Estimated by a model fitted to DFT

Fe (110)–Ta-ended CuAl2-structured Ta2B (001) interface / ML-r2SCAN+rVV10 (remark: this method has passed no lab check, and failed one on pairs that react) / interface separation energy: 5.2 J/m^2
monoclinic Mg3P2O8 (011)/tetragonal HfSiO4 (110) junction / ML-r2SCAN+rVV10 / work of separation per unit area: 1.1 J/m^2
TiSi2 (010) (Fddd)/rhombohedral Zr3O (0001) junction / ML-r2SCAN+rVV10 / work of separation per unit area: 3.7 J/m^2
cubic Pd (100)/cubic CdF2 (111) junction / ML-r2SCAN+rVV10 (remark: this method failed a lab check: work of separation) / work of separation per unit area: 0.8 J/m^2